- trigonal SnLiTlF₆ in P3̄1c, #163: ML-DFT-r2SCAN hole mass 1.4 m_e
- amorphous Sb-Se-As (38 at.% Se and 7 at.% As, balance Sb): ML-r2SCAN with HSE06's shift (remark: a learned potential made the glass; this method failed a lab check) estimated Tauc gap 0.5 eV
- amorphous Si74P20B6 oxide: ML-r2SCAN+rVV10 (remark: a learned potential made the glass) Young's modulus 59 GPa
- BaSrBiNbO6 in C2/c, (11-2) surface, from the bulk band edges: ML-DFT-r2SCAN ionization potential 5.3 eV
- tetragonal Ca₄PbO₅ in I4̄m2, #119: ML-DFT-HSE06 estimated band gap 2.2 eV
- Mo in Im-3m, dilute Sb solute: ML-DFT-r2SCAN heat of solution from its element 0.7 eV
- La4NdRu4S2P2O6 in I4mm: ML-DFT-r2SCAN bulk modulus 106 GPa
- trigonal GeO₂ (011̄1)/perovskite YScO₃ (001) heterostructure, coincidence cell 2: ML-r2SCAN+rVV10 with HSE06 band edges valence offset (film less substrate) -1.6 eV
- triclinic Sn₆Zn₄CdMg₃As₁₂S₂ in P1, #1: ML-r2SCANh energy of formation -0.4 eV per atom
- (001)-oriented orthorhombic Pt₂V surface in Cmcm, #63: ML-DFT-r2SCAN work function 5.1 eV
- YZnInTe3 in P21/m, neutral Te vacancy, Te-rich: ML-r2SCAN+rVV10 defect formation energy 2.6 eV
- TlBa2YS5 in Cmc21: ML-r2SCAN+rVV10 estimated band gap 1.2 eV